Machine-learning estimates for real and hypothetical materials (not first-principles results).

Within ML-r2SCAN+rVV10 with HSE06 band edges, the trigonal AgScSe2(10-10)/cubic BeS(111)B heterojunction is found to have a CBM of the film relative to the substrate of -1.3 eV.
O4Sr2Zr in C2/m was studied in ML-r2SCAN, where its largest phonon frequency in the Brillouin zone equals 685 1/cm.